Output of a DFT surrogate (not first-principles results)

We ran ML-HSE06 hybrid DFT on the point defect O_i in AgSb3O8 in Ibam, orthorhombic (remark: further charges may be stable) and found that its donor level (+1/0) above Ev is 0.7 eV.
We ran ML-DD-RSH-CAM on the point defect H_C in C5H6N4 in P-1, triclinic (remark: further charges may be stable) and found that its donor level (+1/0) above Ev is 1.8 eV.
When the point defect Te_N in MoN2 in P63/mmc, hexagonal is calculated with ML-HSE06 hybrid DFT (remark: further charges may be stable), the donor level (+1/0) above Ev is 1.6 eV.
We ran ML-r2SCAN with HSE06 band edges on the point defect S_P in Si3P4 in P-43m, cubic (remark: further charges may be stable) and found that its donor level (+1/0) above Ev is 0.9 eV.
We ran ML-r2SCAN with HSE06 band edges on the point defect Zr_Be in BeO in P42/mnm, tetragonal (remark: further charges may be stable) and found that its donor level (+1/0) above Ev is 6.2 eV.
When O vacancy in PbCuAsO4 in P-1 is calculated with ML-HSE06 hybrid DFT (remark: further charges may be stable), the donor level (+1/0) above Ev is 0.5 eV.
When the point defect Au_Cu in ErCuSe2 in P3m1, trigonal is calculated with ML-DD-RSH-CAM (remark: further charges may be stable; 4f levels left out), the donor level (+1/0) above Ev is 0.4 eV.
We ran ML-HSE06 hybrid DFT on the point defect Sb_i in Al8SbAs7 in I41md, tetragonal (remark: further charges may be stable) and found that its donor level (+1/0) above Ev is 0.8 eV.
When the point defect Si_Al in La2AlN3 in C2/c, monoclinic is calculated with ML-r2SCAN with HSE06 band edges (remark: further charges may be stable), the donor level (+1/0) above Ev is 2.7 eV.
When the point defect Vac_As in ZnAlGeAs3 in Cm, monoclinic is calculated with ML-HSE06 hybrid DFT (remark: further charges may be stable), the donor level (+1/0) above Ev is 0.3 eV.
We ran ML-HSE06 hybrid DFT on the point defect Nb_Zr in La2Zr2O7 in C2/m, monoclinic (remark: further charges may be stable) and found that its donor level (+1/0) above Ev is 4.6 eV.
We ran ML-DD-RSH-CAM on the point defect Vac_As in Mg2Ge2AsSb3 in C2, monoclinic (remark: further charges may be stable) and found that its donor level (+1/0) above Ev is 0.2 eV.